HfLaO7SrTa [No. 74] by ML-r2SCAN meta-GGA -> me* 1.00 m_e
Li3Mo4Pd3Pt4 [No. 12] by ML-r2SCAN meta-GGA -> shear modulus 81 GPa
orthorhombic BaZnOS(110) on a tetragonal LaCuOSe(102) substrate by ML-r²SCAN+rVV10 (remark: this method failed a lab check) -> interface separation energy 1.19 J m⁻²
CdI6SrZn [No. 146] by ML-r²SCAN+rVV10 -> hole eff. mass 2.35 m_e